This document contains no calculations or measurements, only machine-learned estimates of what each named method would give. Some random noise has been added.

Applied to one nitrogen atom in an interstitial position at the SiGe(001) face beneath a layer of Tl (hcp) (remark: an idealized interface), ML-DFT (r2SCAN) gives the segregation energy (energy change on moving the dopant from inside the semiconductor to its most stable interface site) as about -1.43 eV.
In ML-DFT (r2SCAN), the dopant segregation energy (best interface site relative to the semiconductor interior, negative if the interface is preferred) associated with an interface between amorphous Al2Hf2O7 and Si(001) containing an extra titanium atom between lattice sites (remark: an idealized interface; a learned potential made the glass) is -1.0 eV.
Modelling the tin-on-Si substitution where amorphous Y2O3 meets Si(001) (remark: an idealized interface; a learned potential made the glass) with ML-DFT (r2SCAN), one finds that the minimum segregation energy (interface minus semiconductor interior, at the most favourable site) is about 0.14 eV.
For the segregation energy (negative when the best interface site is more stable than a site inside the semiconductor) of one lithium atom in an interstitial position at the junction of amorphous Ta0.6Si0.4O2.3 and Si(001) (remark: an idealized interface; a learned potential made the glass), ML-DFT (r2SCAN) yields -1.8 eV.
Result for interstitial lithium at the interface between Rh and Ge(001) (remark: an idealized interface), ML-DFT (r2SCAN) level, minimum segregation energy (interface minus semiconductor interior, at the most favourable site): about -1.2 eV.
Going by ML-DFT (r2SCAN), the bulk-to-interface segregation energy for zinc occupying one Si site at the interface that Si(001) forms with Y2Au (relaxed from COD 2018284) (remark: an idealized interface) should be about -1.9 eV.
The value we adopt for the ML-DFT (r2SCAN) interface segregation energy (lowest-energy interface site minus semiconductor bulk site) of the Zn_Si substitutional defect placed at the Er3Si5-on-Si(110) interface (remark: an idealized interface) is about -1.4 eV.
Turning to one selenium atom in place of a host Si atom placed at the amorphous ErLaO3-on-Si(001) interface (remark: an idealized interface; a learned potential made the glass), the ML-DFT (r2SCAN) interface segregation energy amounts to -0.9 eV.
The ML-DFT (r2SCAN) number for the interface segregation energy (referenced to the dopant inside the semiconductor, negative if the best interface site attracts it) of the boron interstitial at the plane of contact between amorphous SnO2 and Si(001) (remark: an idealized interface; a learned potential made the glass) is -4.0 eV.
Here the best-site segregation energy (interface minus semiconductor interior) for one ruthenium atom in an interstitial position at the Si(110) face beneath a layer of Pt (fcc) (remark: an idealized interface) is given by ML-DFT (r2SCAN) as -1.78 eV.
In the case of one iron atom in an interstitial position at the Si(111) face beneath a layer of V3Pd (remark: an idealized interface), the solute segregation energy (energy with the dopant at its preferred interface site less that with it in the semiconductor) from ML-DFT (r2SCAN) is about -2.7 eV.
Applied to one boron atom in an interstitial position at the junction of IrSn2 and Si(110) (remark: an idealized interface), ML-DFT (r2SCAN) gives the segregation energy (final minus initial energy as the dopant leaves the semiconductor interior for the best interface site) as -3.3 eV.
The ML-DFT (r2SCAN) number for the segregation energy (minimum dopant energy over interface sites minus its energy within the semiconductor) of the Ru_i defect at the Si(001) face beneath a layer of Sc (remark: an idealized interface) is -2.7 eV.
As for the Ga_Si substitutional defect at the interface of Si(110) with an overlayer of Y (hcp) (remark: an idealized interface), the segregation energy (final minus initial energy as the dopant leaves the semiconductor interior for the best interface site) with ML-DFT (r2SCAN) comes out at about -0.65 eV.
Modelling a single antimony atom replacing Si located at the SiGe(110)/ScRh (relaxed from COD 2310892) boundary (remark: an idealized interface) with ML-DFT (r2SCAN), one finds that the solute segregation energy (energy with the dopant at its preferred interface site less that with it in the semiconductor) is -1.1 eV.
Within ML-DFT (r2SCAN), the energy of segregation (dopant at the optimal interface site minus dopant in the semiconductor) for amorphous Sc0.9Si0.1O1.55 on Ge(001) with carbon substituting for Ge at the interface (remark: an idealized interface; a learned potential made the glass) comes to -0.32 eV.
